Surrogate-model predictions

- NiSb2(101) [Pnnm] on top of PbSe(110) [Fm-3m]: estimated r²SCAN+rVV10 (remark: this method failed a lab check: work of separation) W_sep 0.66 J m⁻²
- NaCl(100) [Fm-3m] on top of CaSnO3(001) [Pnma]: estimated r²SCAN+rVV10 W_sep 0.53 J m⁻²
- V3S(110) [I-42m] on top of ZnSe(110) [F-43m]: estimated r²SCAN+rVV10 (remark: this method failed a lab check: work of separation) W_sep 1.25 J m⁻²
- PdHg(101) [P4/mmm] on top of SrZn2P2(0001) [P-3m1]: estimated r²SCAN+rVV10 (remark: this method failed a lab check: work of separation) W_sep 1.33 J m⁻²